# Output of a DFT surrogate for materials that may not exist (not simulated directly)

| formula | space group | system | theory | result |
|---|---|---|---|---|
| NiThAs2 | I4mm, no. 107 | - | ML-r2SCAN, from the Fermi surface | ⟨ħω_p⟩ 3.66 eV |
| VPbCsSe4 | Pnma, no. 62 | - | ML-DFT-HSE06 | predicted VBM–CBM gap 2.00 eV |
| BiSr5SbO2 | P4/mmm, no. 123 | - | ML-r2SCAN+rVV10 | CBM effective mass 0.28 m0 |
| VBiO4 | P2/c, no. 13 | interchange of one Bi atom and one V atom, charge: 0 | ML-DFT-r2SCAN | formation energy of a close antisite pair 2.36 eV |